Formula, Symmetry, Functional, Debye temp. [K]
intermetallic Ca4Pd2Sn5, P2/m, ML-r2SCAN, 233
Ba2PtAu3Zn4, P-4m2, ML-r2SCAN, 140
Zn3As2O6, P21/c, ML-r2SCAN, 276
zinc gadolinium nickel germanide (ZnGdNiGe2), C2/m, ML-r2SCAN, 335